ML estimates for real and hypothetical materials

amorphous Al-Pb-O (cation ratio Al:Pb = 79:21) by ML-r²SCAN+rVV10 (remark: a learned potential made the glass) => formation energy E_f -2.88 eV/atom